Machine-learning estimates, not calculations

ML-estimated HSE06 gives Na occupying one Zr site and the Na_i defect on neighbouring sites in monoclinic ZrO2 (remark: shallow levels aren't counted) a transition level for +2/0 relative to the VBM of 0.51 eV.
ML-estimated HSE06 predicts that Cd on Hf's site next to Cu on Hf's site in m-HfO2 has a pair binding energy (Cd_Hf(-2) + Cu_Hf(-3) → Cd_Hf–Cu_Hf(-5)) of -0.91 eV.
estimated HSE06 predicts that the As_Si-K_i complex in alpha-quartz SiO2 [P3221] has a complex binding energy, As_Si(-1) + K_i(+1) → As_Si–K_i(0) of 1.72 eV.
ML-HSE06 predicts that the Te_C-N_i complex in 4H-SiC has a binding energy (positive if they attract) (between neutral defects) of 1.1 eV.
ML-HSE06 gives Sn at a substitutional site next to a vanadium interstitial defect in diamond cubic silicon a binding energy ((Sn_Si–vanadium_i)^{+2} from Sn_Si^{0} + vanadium_i^{+2}, > 0 is attractive) of 0.13 eV.
estimated HSE06 gives C on O's site next to interstitial Be in beta-Ga2O3 [C2/m] (remark: shallow levels aren't counted) a transition level above valence band (+6/+2) of 1.73 eV.